Rough figures, taken from calculations and perturbed at random

- monoclinic hafnium(IV) oxide, complex of an O self-interstitial and H at an interstitial site: approximate HSE06 association energy (positive means attraction) for H_i^{•} + O_i^{•} -> (H_i–O_i)^{••} -0.25 eV